These calculated values have been blurred a little, so none is exact

When La on Zr's site next to Sr on Zr's site in monoclinic ZrO2 in P21/c is calculated with approximate HSE06 (remark: the host may rearrange around La_Zr–Sr_Zr(-1)), the -1/-3 level, VBM-referenced is 2.11 eV.
When a complex of an empty N lattice site and the Al monovacancy at nearest-neighbour separation in 2H-AlN is calculated with approximate HSE06 (remark: v_Al can rearrange into a lower defect), the pair binding energy at total charge -1 is 2.98 eV.